This document contains no calculations or measurements, only machine-learned estimates of what each named method would give. Some random noise has been added.

Question: For substitutional Be located at the Si(001)/Ti2Ga3 boundary (remark: an idealized interface), what is the segregation energy (final minus initial energy as the dopant leaves the semiconductor interior for the best interface site) in ML-predicted r2SCAN? Answer: -2.0 eV.
For the Yb (fcc)/Si(111) interface with the Fe_i defect (remark: an idealized interface), we find the ML-predicted r2SCAN interface segregation energy to be about -2.1 eV.
Using ML-predicted r2SCAN, we find that the segregation energy (best interface site versus semiconductor bulk, negative values favour pile-up) for interstitial C at the interface of Ta on Si(110) (remark: an idealized interface) is -2.9 eV.
Q: What is the ML-predicted r2SCAN interfacial segregation energy (energy at the preferred interface site, taking the semiconductor interior as zero) for an interstitial S atom at an interface site in the Sr5Si3/SiGe(001) stack (remark: an idealized interface)? A: -6.27 eV.
